These notes report only estimates from a machine-learned model of what the named methods would give, not calculations or measurements. Some random noise has been added.

In the estimated r2SCAN description of the Pd(001)/C-ended WC(0001) (tungsten carbide structure) interface with 4.6 H atoms per square nanometre (remark: not checked against measurements), the relaxed film-substrate work of separation is about 3.8 J/m2.
For reference, the estimated r2SCAN relaxed interfacial work of separation for Cu(111) in contact with WO3(010) (monoclinic tungsten trioxide structure) across an interface containing 2.7e14 H atoms per square centimetre (remark: not checked against measurements) is about 0.6 J/m².
This section concerns W-ended WC(0001) (tungsten carbide structure) covered first with 2.3 atoms of Cr per square nanometre and then with La(111) (remark: this method has passed no lab check, and failed one on pairs that react), whose relaxed adhesion energy (work per area to split the interface, minimized over which surface keeps the impurity) in estimated r2SCAN+rVV10 is 2.77 J/m2.
Density functional theory with estimated r2SCAN puts the work of separation for In(101) on N-ended tungsten carbide-type TaN(0001) with H at 1 monolayer coverage between them (remark: not checked against measurements) at 0.0 J/m2.
Note that the estimated r2SCAN work of adhesion (energy per area to part the interface into relaxed surfaces, leaving the impurity where the energy is lower) for an overlayer of Pt(001) on berlinite-type GaPO4(01-12) with 1/2 ML of Mn at the buried interface (remark: not checked against measurements) is about 0.57 J/m2.
The estimated r2SCAN+rVV10 value of the relaxed separation energy per unit area for an overlayer of Ba(110) on bixbyite-type Sc2O3(110) with 14.0 atoms of B per square nanometre at the buried interface (remark: this method failed a lab check: a work of adhesion's change between two substrates) is 0.72 J/m².
[estimated r2SCAN] The interfacial work of separation (both surfaces relaxed, impurity retained by the one that binds it more strongly) for CoSi(001) (FeSi structure) coated with TiN(001), with a sheet density of 7.8e14 H atoms per cm² at the boundary (remark: not checked against measurements) is about 0.39 J/m2.
The table lists the estimated r2SCAN interfacial work of separation for a film of Nb(110) on Ta-ended Ta2B(001) (CuAl2 structure) with 9.0e14 B atoms per square centimetre at the interface (remark: not checked against measurements) as 4.8 J/m2.
We report the estimated r2SCAN relaxed separation work for TiN(001) deposited over H at 8.4 atoms per nm² on SiC(110) (zinc blende structure) (remark: not checked against measurements) as 0.42 J/m2.
Estimated relaxed work of separation (cost per unit area of detaching the film, with the impurity on the more favourable face) for the Nb(110)/niobium monoxide-type NbO(110) junction incorporating 11.0 atoms/nm² of N (remark: not checked against measurements) (estimated r2SCAN): about 3.16 J/m².
We consider a film of Tl(0001) on MoB2(01-12) (rhombohedral MoB2 structure) with O impurities at 1.4e15 cm⁻² at the interface (remark: not checked against measurements), for which the estimated r2SCAN work of separation (relaxed, with the impurity staying on whichever surface gives the lower energy) is 1.00 J/m2.
For reference, the estimated r2SCAN+rVV10 relaxed separation work for Os(0001) on ZrO2-ended BaZrO3(001) (cubic perovskite structure) with 5.7 atoms of Ti per square nanometre where the two meet (remark: this method failed a lab check: a work of adhesion's change between two substrates) is about 2.83 J/m².
For Ru(0001) on LiTaO3(10-10) (lithium niobate structure) with S at 7.1 atoms per nm² where the two meet (remark: this method failed a lab check: a work of adhesion's change between two substrates), the estimated r2SCAN+rVV10 work of adhesion (energy per area to part the interface into relaxed surfaces, leaving the impurity where the energy is lower) is 0.19 J/m².
Estimated r2SCAN+rVV10 predicts the relaxed film-substrate work of separation for Co(0001) on ZrO2(101) (tetragonal zirconia structure) with 4.4 atoms/nm² of N between them (remark: this method failed a lab check: a work of adhesion's change between two substrates) to be 1.0 J/m2.
Q: What is the estimated r2SCAN relaxed interfacial work of separation for Pd(111) on baddeleyite-type HfO2(111) with 13.3 F atoms per square nanometre where the two meet (remark: not checked against measurements)? A: 1.2 J/m2.
Entry for the Re(0001)-on-Hf-ended SrHfO3(010) (orthorhombic perovskite structure) interface carrying 10.0 atoms of F per square nanometre (remark: this method failed a lab check: a work of adhesion's change between two substrates): estimated r2SCAN+rVV10 work of separation after relaxation = 1.6 J/m2.
For the Pd(001)/W-ended W2B(001) (CuAl2 structure) boundary decorated with S at 4.9 atoms per nm² (remark: not checked against measurements), we find the estimated r2SCAN interfacial work of separation (both surfaces relaxed, impurity retained by the one that binds it more strongly) to be about 2.24 J/m2.
